Neural-network predictions for materials that may not exist (not simulated directly)

According to ML-DFT-HSE06, Cs3GaSe3 in P21/c has a ΔH_f of -1.22 eV per atom.
At the ML-DFT-r2SCAN level, YPtS2 in R-3m shows a ΔH_f of -1.39 eV per atom.